Estimated by a model fitted to DFT

Task: estimate the estimated r2SCAN+rVV10 result for P42/mnm MoO2(100) on Fm-3m Ag(110).
Answer: work of separation W_sep 0.9 J m⁻²

Task: estimate the estimated r2SCAN+rVV10 result for P4/mmm MnIr(101) on Pm-3m LaZn(100).
Answer: work of separation W_sep 3.1 J m⁻²

Task: estimate the estimated r2SCAN+rVV10 result for K₂PtS₂(011) [Immm] with a Cs₂O(0001) [R3̄m] overlayer.
Answer: work of separation W_sep 0.2 J m⁻²

Q: What does estimated r2SCAN+rVV10 give for LaSe(100) [Fm3̄m] with a MgB₂(101̄1) [P6/mmm] overlayer?
A: The work of separation W_sep is 1.3 J m⁻².

Task: estimate the estimated r2SCAN+rVV10 result for TiSi(001) [Pnma] with a Hf₃Si₂(110) [P4/mbm] overlayer.
Answer: work of separation W_sep 3.7 J m⁻²

Task: estimate the estimated r2SCAN+rVV10 result for PbSb₂O₆(112̄0) [P3̄1m] with a CaMgC₂O₆(101̄1) [R3̄] overlayer.
Answer: work of separation W_sep 0.8 J m⁻²

Task: estimate the estimated r2SCAN+rVV10 result for RbPrSe₂(101̄4) [R3̄m] with a Hf₂Ge(101) [I4/mcm] overlayer (remark: this method failed a lab check: work of separation).
Answer: work of separation W_sep 1.1 J m⁻²

Task: estimate the estimated r2SCAN+rVV10 result for Pm-3m YZn(100) on Fm-3m LaTe(100).
Answer: work of separation W_sep 1.3 J m⁻²

Task: estimate the estimated r2SCAN+rVV10 result for ScPd₃(110) [Pm3̄m] with a TiO(201) [C2/m] overlayer.
Answer: work of separation W_sep 2.8 J m⁻²

Q: What does estimated r2SCAN+rVV10 give for FeNi(101) [P4/mmm] with a NiGe(101) [Pnma] overlayer?
A: The work of separation W_sep is 3.5 J m⁻².

Q: What does estimated r2SCAN+rVV10 give for Fm-3m TiN(100) on Pm-3m HfIr3(110)?
A: The work of separation W_sep is 3.1 J m⁻².

Task: estimate the estimated r2SCAN+rVV10 result for Ni₃Sn₄(001) [C2/m] with a C(0001) [P6₃/mmc] overlayer.
Answer: work of separation W_sep 0.4 J m⁻²